Estimated by a model fitted to DFT

## F-43m GaAs(110) on Ibam Ba2ZnAs2(010)
ML-r2SCAN+rVV10 results
interface separation energy: 0.54 J m⁻²

## W$_2$C(010)/AgScO$_2$(01-12) junction
ML-r2SCAN+rVV10 results
remark: this method failed a lab check: work of separation
interface separation energy: 2.27 J m⁻²

## Mo$_3$Ge(111)/Bi$_2$Se$_3$(0001) junction
ML-r2SCAN+rVV10 results
remark: this method failed a lab check: work of separation
interface separation energy: 2.34 J m⁻²

## P63/mmc Tl(10-10) on P4/nmm InBi(001)
ML-r2SCAN+rVV10 results
interface separation energy: 0.6 J m⁻²